Machine-learning estimates, not calculations

surrogate HSE06 run on fluorite CaF2, interstitial N in the 0 charge state finished: migration barrier = 0.7 eV
ML-estimated HSE06 run on InP (F-43m), Hf(i) [+1], zinc-blende finished: migration barrier = 1.54 eV
ML-estimated HSE06 run on Al2O3 (R-3c), silver migration by the interstitial mechanism, corundum, charge 0 finished: diffusion barrier = 1.26 eV
surrogate r2SCAN run on CoSi2, S_Co with a neighbouring V_Co, fluorite-type finished: long-range migration barrier = 2.99 eV
ML-r2SCAN run on rhombohedral YOF, W interstitial, q = +2 finished: energy barrier for diffusion (excluding formation) = 1.69 eV
estimated HSE06 run on TiO2, -6 state of Be(Ti) diffusing via V(Ti), rutile finished: kinetic barrier to long-range diffusion = 1.46 eV
ML-r2SCAN run on Si3N4 (P63/m), interstitial P atom [+3], β-phase finished: migration barrier = 0.85 eV
ML-estimated r2SCAN run on GaSb (F-43m), mobile interstitial P carrying total charge -1, zinc-blende finished: migration energy = 0.67 eV
ML-estimated r2SCAN run on InGaZnO4 (P2/m), Ba interstitial with charge +2, ordered crystalline finished: migration barrier = 1.42 eV
ML-predicted r2SCAN run on SiC, Si-site Ta with an adjacent Si vacancy in the +2 charge state, 4H finished: energy barrier for diffusion (excluding formation) = 5.35 eV
ML-HSE06 run on CdTe (F-43m), interstitial S diffusion, zinc-blende, charge +1 finished: kinetic barrier to long-range diffusion = 0.68 eV